{"compound": "O12VY6", "space_group": "R-3, rhombohedral", "method": "ML-r2SCAN", "phonon free energy F_ph(200 K) [meV/atom]": 48}
{"compound": "AgPbTe3Y", "space_group": "P21/m, monoclinic", "method": "ML-r2SCAN+rVV10", "phonon free energy F_ph(200 K) [meV/atom]": -27}
{"compound": "Si2Sn2Sr3", "space_group": "Immm, orthorhombic", "method": "ML-r2SCAN", "phonon free energy F_ph(200 K) [meV/atom]": -5}
{"compound": "Pd3Rb6S10Zn", "space_group": "Cc, monoclinic", "method": "ML-r2SCAN+rVV10", "phonon free energy F_ph(200 K) [meV/atom]": 0}